Estimates, from a fitted model

Each compound, then its ML-estimated bandgap [eV]
VAg7S6 | 1.0
NdPbIO2 | 3.2
Cd0.98Zn0.02In2Se4 | 1.6
Sn0.3Ge0.7S2 | 3.1
Rb3NbHOF7 | 5.2
Te0.92K0.08I4 | 1.3
Cu3NbS3.7Se0.3 | 2.5
Co3HgCl8 | 3.4